Output of a DFT surrogate for known or invented materials (not first-principles results):

| Formula | Symmetry | Case | Method | Remark | E_f(q = +2, EF = E_VBM) [eV] |
|---|---|---|---|---|---|
| monoclinic In4SiO8 | C2/m | palladium at the oxygen position (PdO), in the growth that favours it most | ML-r2SCAN with HSE06 band edges | further charges may be stable | -1.64 |
| monoclinic MgZn2Te3 | Cc | cerium at the magnesium position (CeMg), in the growth that favours it most | ML-r2SCAN+rVV10 with HSE06 band edges | further charges may be stable | 0.68 |
| orthorhombic B | Pnnm | aluminum on a lattice site (AlB), in the growth that favours it most | ML-r2SCAN with HSE06 band edges | further charges may be stable | 1.17 |
| cubic CdBe7Se8 | F-43m | selenium self-interstitial (Se_i), in the growth that favours it most | ML-r2SCAN with HSE06 band edges | further charges may be stable | 2.18 |
| orthorhombic MgMoTeO6 | P2_12_12 | antisite tellurium on the molybdenum sublattice (TeMo), in the growth that favours it most | ML-r2SCAN+rVV10 with HSE06 band edges | further charges may be stable | -0.25 |
| Ag2BeSiTe4 | I-4 | Si on Be's site, in the growth that favours it most | ML-r2SCAN with HSE06 band edges | further charges may be stable | 0.11 |
| rhombohedral RbScTeS | R-3m | scandium self-interstitial (Sc_i), in the growth that favours it most | ML-r2SCAN with HSE06 band edges | further charges may be stable | -0.15 |
| MgCdGe2P4 | I-4 | P vacancy, in the growth that favours it most | ML-r2SCAN with HSE06 band edges | further charges may be stable | 1.59 |